Rough figures, taken from calculations and perturbed at random

| formula | symmetry | case | theory | remark | result |
|---|---|---|---|---|---|
| 4H-silicon carbide | - | Cᵢ-Mg_Si pair | approximate hybrid DFT (HSE06) | Mg_Si–C_i can rearrange into a lower defect | binding energy (isolated defects minus complex) for Mg_Si²⁻ + Cᵢ⁺ ⇌ (Mg_Si-Cᵢ)⁻ 2.02 eV |
| polar orthorhombic hafnium oxide | Pca2₁ | Y_Hf-F_O pair | approximate hybrid DFT (HSE06) | - | binding energy (isolated defects minus complex) for F_O⁺ + Y_Hf⁰ ⇌ (F_O-Y_Hf)⁺ 0.52 eV |